Estimated by a model fitted to DFT

ML-predicted r2SCAN+rVV10 run on monoclinic tantalum pentoxide (110) grown on gallium selenide (0001) [P63/mmc] finished: work of separation W_sep = 0.34 J/m²
ML-predicted r2SCAN+rVV10 run on P63/mmc TiSe(10-10) on R-3c InF3(10-14) (remark: this method failed a lab check: work of separation) finished: work of separation W_sep = 1.46 J/m²
ML-predicted r2SCAN+rVV10 run on Fm-3m Ni(111) on Pnma Sr2Ge(001) (remark: this method failed a lab check: work of separation) finished: work of separation W_sep = 1.99 J/m²
ML-predicted r2SCAN+rVV10 run on perovskite Ti3AlN(100) grown on tetragonal molybdenum dioxide (100) finished: work of separation W_sep = 2.87 J/m²
ML-predicted r2SCAN+rVV10 run on RuAl(110) on Mo5Si3(101) (W5Si3 structure) (remark: this method has passed no lab check, and failed one on pairs that react) finished: work of separation W_sep = 4.32 J/m²
ML-predicted r2SCAN+rVV10 run on cubic thorium mononitride (100) grown on cubic ZrRu(100) finished: work of separation W_sep = 3.41 J/m²
ML-predicted r2SCAN+rVV10 run on cubic YPt3(100) grown on cubic trivanadium silicide (100) finished: work of separation W_sep = 5.31 J/m²
ML-predicted r2SCAN+rVV10 run on cubic barium zirconate (100) grown on orthorhombic ruthenium diarsenide (101) finished: work of separation W_sep = 1.43 J/m²
ML-predicted r2SCAN+rVV10 run on hexagonal AuSn(10-11) grown on cubic nickel monoaluminide (110) finished: work of separation W_sep = 2.09 J/m²
ML-predicted r2SCAN+rVV10 run on tetragonal Y2BiO2(001) grown on cubic gallium antimonide (100) (remark: this method failed a lab check: work of separation) finished: work of separation W_sep = 2.02 J/m²
ML-predicted r2SCAN+rVV10 run on Cmmm Nb5B6(010) on Pm-3m MgPd(100) finished: work of separation W_sep = 4.85 J/m²
ML-predicted r2SCAN+rVV10 run on rock-salt terbium arsenide (100) grown on monoclinic hafnium triselenide (001) (remark: this method failed a lab check: work of separation) finished: work of separation W_sep = 0.58 J/m²
ML-predicted r2SCAN+rVV10 run on monoclinic tantalum diarsenide (20-1) grown on cubic FeNi3(110) finished: work of separation W_sep = 3.34 J/m²
ML-predicted r2SCAN+rVV10 run on NiAl(110) on TiO2-ended BaTiO3(001) (cubic perovskite structure) (remark: this method failed a lab check: a work of adhesion's change between two substrates) finished: work of separation W_sep = 1.62 J/m²
ML-predicted r2SCAN+rVV10 run on Pm-3m HoMg(110) on Pnma NdRhO3(100) (remark: this method failed a lab check: work of separation) finished: work of separation W_sep = 4.66 J/m²
ML-predicted r2SCAN+rVV10 run on calcium(001) coating on zirconium silicate (101) (remark: this method failed a lab check: a work of adhesion's change between two substrates) finished: work of separation W_sep = 1.65 J/m²